{"formula": "Cu4Rh3Al", "sg": "P4/mmm", "xc": "ML-r2SCAN", "λ × ρ0 [×10⁻¹⁶ Ω m²]": 9.4}